Please note that all values here are machine-learned estimates of the indicated method's results, not actual calculations or measurements. Some random noise has been added.

The table lists the estimated DFT (r2SCAN) segregation energy for Mg occupying one Si site at the interface that Si(111) forms with Ru (hcp) (remark: an idealized interface) as about -3.3 eV.
Density functional theory with estimated DFT (r2SCAN) puts the solute segregation energy (energy with the dopant at its preferred interface site less that with it in the semiconductor) for C at a site normally held by Si at the junction of amorphous Sc0.9Al0.1O1.5 and Si(001) (remark: an idealized interface; a learned potential made the glass) at -1.4 eV.
When F at an interstitial site in the interfacial region of VIr (relaxed from COD 2310206)/Si(001) (remark: an idealized interface) is treated with estimated DFT (r2SCAN), the segregation energy (energy change on moving the dopant from inside the semiconductor to its most stable interface site) is -1.3 eV.
The estimated DFT (r2SCAN) number for the segregation energy (minimum dopant energy over interface sites minus its energy within the semiconductor) of one Mo atom in an interstitial position at the buried interface of Ti2Ga3 (relaxed from COD 1522704)-covered Si(111) (remark: an idealized interface) is -1.83 eV.
If you need the segregation energy for HfGe on SiGe(001) with substitutional Sn at the interface (remark: an idealized interface), estimated DFT (r2SCAN) gives about 0.28 eV.
With the estimated DFT (r2SCAN) functional, the solute segregation energy (energy with the dopant at its preferred interface site less that with it in the semiconductor) for substitutional Bi at the boundary between Si(001) and a film of Sb (remark: an idealized interface) works out to -0.78 eV.
Density functional theory with estimated DFT (r2SCAN) puts the energy of segregation (dopant at the optimal interface site minus dopant in the semiconductor) for one Cr atom in an interstitial position at the junction of Y3Si5 and Ge(001) (remark: an idealized interface) at -3.25 eV.
The predicted interfacial segregation energy for an interface between amorphous Y0.6B0.4O1.5 and Si(001) containing a single Cr interstitial (remark: an idealized interface; a learned potential made the glass), using estimated DFT (r2SCAN), is about 0.31 eV.
Modelling As on a host lattice site located at the Si(001)/amorphous Lu0.8Ti0.2O1.6 boundary (remark: an idealized interface; a learned potential made the glass) with estimated DFT (r2SCAN), one finds that the interface segregation energy (lowest-energy interface site minus semiconductor bulk site) is -0.8 eV.
For interstitial Fe at the buried interface of HfGe-covered Si(111) (remark: an idealized interface), we find the estimated DFT (r2SCAN) segregation energy (best interface site versus semiconductor bulk, negative values favour pile-up) to be -2.7 eV.
The short answer is that the estimated DFT (r2SCAN) segregation energy (best interface site versus semiconductor bulk, negative values favour pile-up) for one Be atom in place of a host Si atom at the interface of Ca on Si(111) (remark: an idealized interface) is -1.4 eV.
Evaluating the interfacial segregation energy (energy at the preferred interface site, taking the semiconductor interior as zero) for an interstitial Zn atom at the plane of contact between Ti3Sb and Si(001) (remark: an idealized interface) with estimated DFT (r2SCAN) gives -1.3 eV.
System: a single B atom replacing Ge where PtSi meets Ge(110) (remark: an idealized interface); functional: estimated DFT (r2SCAN); interfacial segregation energy (energy at the preferred interface site, taking the semiconductor interior as zero): about -0.32 eV.
